# ML estimates for possibly hypothetical materials

Task: estimate the ML-r²SCAN result for TeCaMgIn [F-43m].
Answer: heat of formation -0.75 eV/atom

Q: What does ML-r²SCAN give for the (001) AuMnCr2N surface [P4/mmm]?
A: The surface formation energy is 1.68 J m-2.

Task: estimate the ML-r²SCAN result for GaAlTa8Si2C4 [P2/m].
Answer: heat of formation -0.55 eV/atom

Q: What does ML-HSE06 give for Ga4SrGeO9 [P-43m]?
A: The ε∞ is 3.04.

Task: estimate the ML-r2SCAN+rVV10 result for BaZrSb [P-6m2].
Answer: heat of formation -0.73 eV/atom

Q: What does ML-r²SCAN give for W3SiN6 [P-62m]?
A: The intrinsic resistivity at 300 K is 43.9 μΩ·cm.

Task: estimate the ML-r2SCAN+rVV10 result for CuKRb4Sb2 [R-3m].
Answer: electron effective mass 0.224 m0

Q: What does ML-HSE06 give for a Eu substitutional on La in ZnLa2BaO5 [I4/mcm] (remark: further charges may be stable)?
A: The (0/-1) CTL above the VBM is 2.79 eV.

Q: What does ML-r²SCAN give for the (103) PdMoHf2 surface [P4/mmm]?
A: The WF is 4.03 eV.

Q: What does ML-DD-RSH-CAM give for a Nb substitutional on Hf in HfCu2Te2Se [C2/m] (remark: further charges may be stable)?
A: The (+1/0) CTL above the VBM is 0.11 eV.

Task: estimate the ML-r²SCAN result for the (310) surface of EuNa3Mn4O12 [Im-3].
Answer: surface formation energy 1.13 J m-2

Task: estimate the ML-r²SCAN result for Pd2IrCu9Ga2Sc5 [P-6m2].
Answer: G 44.8 GPa

Q: What does ML-r²SCAN give for Rh2Ga2ZnMn2Ti3Hf [C2/m]?
A: The heat of formation is -0.52 eV/atom.

Q: What does ML-r²SCAN give for the (010) surface of ScYN2 [Pna21]?
A: The surface formation energy is 1.46 J m-2.

Q: What does ML-r2SCAN+rVV10 give for Fm-3m Al(111) on Pm-3m LaPb3(111) (remark: this method failed a lab check)?
A: The work of separation (WoS) is 1.35 J m-2.

Task: estimate the ML-HSE06 with spin-orbit coupling result for LiSi9HgAs5 [P4mm].
Answer: predicted electronic band gap 0.75 eV

Q: What does ML-r²SCAN give for AgPd6Ca [P6_3/mmc]?
A: The predicted electronic band gap is 0.00 eV.

Q: What does ML-r2SCAN+rVV10 with HSE06 band edges give for Mg(0001) on top of wolframite-type MgWO4(010)?
A: The n-type barrier height is 0.39 eV.

Task: estimate the ML-r²SCAN result for the Ga2AsSb(001)–Hf4CuSi4 interface.
Answer: interfacial energy 0.67 J m-2

Q: What does ML-GGA-PBEsol give for CaRhBi [R-3]?
A: The G is 23.3 GPa.

Q: What does ML-r2SCAN+rVV10 give for the (110) surface of Rh4Zn3Cl [Pmmm]?
A: The WF is 4.73 eV.

Q: What does ML-r²SCAN give for the (100) Sc2HgO4 surface [Fd-3m]?
A: The valence band maximum below the vacuum level is 5.60 eV.

Q: What does ML-r2SCAN+rVV10 give for amorphous yttrium zirconium hafnium oxide (Zr/(Y+Zr+Hf) = 0.29, Hf/(Y+Zr+Hf) = 0.17) (remark: a learned potential made the glass)?
A: The density is 6.01 g cm⁻³.

Q: What does ML-r²SCAN give for the (012) CaBa2H4Cl2 surface [Pmma]?
A: The valence band maximum below the vacuum level is 4.74 eV.